| crystal | symmetry | method | static dielectric constant |
|---|---|---|---|
| CsPO₃ (cesium metaphosphate) | Pbcm | ML-PBE0 | 6.10 |
| Cd₂Cu₂O₅ | Fdd2 | ML-r²SCAN | 13.9 |
| CeCd(PO4)2 | I-4m2 | ML-r²SCAN and HSE06 | 14.0 |
| pyrochlore Mn₂Tm₂O₇ | - | ML-r²SCAN+U and HSE06 | 19.8 |